compound & symmetry & system & functional & surface formation energy [J/m2] \\
\hline
Ag5V12O32 & Cm & (31-2) surface & ML-r²SCAN & 0.4 \\
ErFe3Ge2 (0001) surface & P6_3/mmc & - & ML-r²SCAN & 1.7 \\
LuNbO4 & P21/c & (011) surface & ML-r²SCAN & 1.0 \\
GaK$_5$Sn$_2$ & Pban & (010) face & ML-r²SCAN & 0.2 \\
Cr$_3$N$_2$W & P4/nmm & (001) face & ML-r²SCAN & 1.5 \\
Na2Rh2SnO6 & C2/m & (110) surface & ML-r²SCAN & 1.3 \\
Ga$_3$LiN$_4$Sr & P$\bar{1}$ & (12$\bar{2}$) face & ML-r2SCAN+rVV10 & 1.4 \\
AgCa$_2$ & P$\bar{4}$3m & (331) face & ML-r²SCAN & 0.6 \\
Ta4ZnC2P & P-6m2 & (0001) surface & ML-r²SCAN & 2.0 \\
CsCl-type MoTa & - & (211) face & ML-r²SCAN & 3.3 \\
hollandite-type KMn$_4$O$_8$ & - & (310) face & ML-r²SCAN & 0.8 \\
Pt2Se & I4/mmm & (112) surface & ML-LDA & 0.9 \\
Hf5Sc12GeN7 & Cm & (10-2) surface & ML-r²SCAN & 1.6 \\
Al$_{15}$La$_2$Ni$_2$ & R$\bar{3}$m & (10$\bar{1}$1) face & ML-r²SCAN & 1.0 \\
K$_2$LuO$_6$Re & Fm$\bar{3}$m & (210) face & ML-r²SCAN & 1.1 \\
NbO$_{24}$P$_6$Sb$_3$ & R3 & (40$\bar{4}$1) face & ML-r²SCAN & 0.7 \\
Al$_2$CoLi$_2$MgN$_4$ & P2$_1$ & (101) face & ML-r²SCAN & 1.4 \\
silicon monoselenide & Cmc2$_1$ & (010) face & ML-r²SCAN & 0.1 \\
manganese(II) molybdate & Cmcm & (023) face & ML-r2SCAN+rVV10 & 0.6 \\
La4Ni3Cu & Pmm2 & (111) surface & ML-r2SCAN+rVV10 & 1.0 \\
CaF2 & P-62m & (11-20) surface & ML-r²SCAN & 0.7 \\
As$_3$GeKSi$_2$ & C2/m & (001) face & ML-r2SCAN+rVV10 & 0.3 \\
LaHo2Bi3Pd & P-6m2 & (11-22) surface & ML-r²SCAN & 0.8 \\
Ca$_3$MgO$_4$ & Pmn2$_1$ & (010) face & ML-r²SCAN & 0.9 \\
Bi$_3$CuNO$_9$Sr & P$\bar{1}$ & (1$\bar{1}$0) face & ML-r²SCAN & 0.4 \\
La13VCr4In2W5 & R3m & (11-20) surface & ML-r²SCAN & 0.9 \\
AcI & P63/mmc & (0001) surface & ML-r2SCAN+rVV10 & 0.4 \\
gadolinium scandium oxide & P6$_3$/mmc & (10$\bar{1}$0) face & ML-r²SCAN & 1.1 \\
Au$_2$SnZr & Fm$\bar{3}$m & (111) face & ML-r²SCAN & 0.7 \\
Cu$_2$F$_9$Ni & C2 & (210) face & ML-r2SCAN+U+rVV10 & 0.7 \\
C$_4$Ti$_3$V & Cmmm & (010) face & ML-r²SCAN & 1.6 \\
C$_{20}$H$_{32}$O$_2$Si$_4$ & P$\bar{1}$ & (10$\bar{1}$) face & ML-r2SCAN+rVV10 & 0.1 \\